These calculated values have been blurred a little, so none is exact.

This section concerns P migration by the interstitial mechanism in MgO (Fm-3m, rock-salt, charge -1), whose three-dimensional migration energy in approximate DFT (r2SCAN) is about 2.02 eV.
Approximate hybrid DFT (HSE06) predicts the transition level ε(2+/+) measured from the VBM for the N-Mg pair (N_O–Mg_Sc) in cubic Sc2O3 (Ia-3) to be 2.1 eV.
The approximate HSE06+SOC result for the ΔSBH for electrons of the Al-for-Ge substitution at site 4 in plane 2 of the a-Ti0.33(Si,Ge)0.67-on-Si0.5Ge0.5 contact (coordination 1 Ti + 3 Ge + 1 Si, sample 4) is about 0.18 eV.
In approximate r2SCAN+rVV10 with HSE06 band edges, the valence band step from the top layer to the bottom layer associated with 1L-PbO/1L-HfS3 (remark: this method failed a lab check: barrier for holes) is -0.75 eV.
The approximate HSE06+SOC data give the conduction band step from the first layer to the second layer for the Al0.125Ga0.875As0.4375Sb0.5625/In0.25Ga0.75As0.6875Sb0.3125 interface, (001) orientation, at the in-plane lattice constant of InP as about -0.1 eV.
Going by approximate DFT (r2SCAN), the three-dimensional migration energy for migration of the N interstitial in zinc blende ZnTe (neutral, unpaired electrons: 1) (remark: The search reached its limit of time before it had tried every likely hop, so a lower path is likelier than usual) should be about 0.71 eV.
The approximate PBE0 data give the transition level ε(+/0) measured from the VBM for Mg on Ga's site next to Si on Ga's site in beta-Ga2O3 (C2/m) as about 0.76 eV.
With exchange and correlation described by approximate r2SCAN+rVV10 with HSE06 band edges, the valence band step from the top layer to the bottom layer for TiNBr on MoSeS (remark: this method failed a lab check: barrier for holes) is about -0.16 eV.
Within the approximate r2SCAN+rVV10 with HSE06 band edges approximation, the n-type barrier height for the cubic FeRh(110)/tetragonal CdSnAs2(110) interface (remark: this method failed a lab check: a barrier's change between two metals on one substrate) takes the value 0.03 eV.
For migration of the He interstitial in orthorhombic YF3 (neutral), the barrier to migration in the [0 1 0] direction expected from approximate DFT (r2SCAN) is about 0.35 eV.
Approximate DFT (r2SCAN) puts the transition level ε(+/0) measured from the VBM for the N-F pair (N_O–F_O) in low quartz (SiO2) (remark: F_O–N_O(+1) has rearranged away from the named sites; F_O–N_O(0) has rearranged away from the named sites) at 0.51 eV.
Applied to migration of the Br interstitial in diamond-cubic C (-1 charge state) (remark: r2SCAN's barrier changed by +0.36 eV from the smaller supercell to the larger, so it may not be converged in the cell's size), approximate hybrid DFT (HSE06) gives the three-dimensional migration energy as about 5.9 eV.
If you need the conduction band step from the bottom layer to the top layer for PtSeTe on HfSeS (remark: unreliable, as it has next to no gap), approximate r2SCAN+rVV10 with HSE06 band edges gives 0.78 eV.
Approximate DFT (r2SCAN) puts the pair binding energy for (N_B–H_i)′′ formed from N_B′ + H_i′ (positive if bound) for the H-N pair (H_i–N_B) in hexagonal BN (remark: the host may rearrange around N_B(-1)) at 1.50 eV.
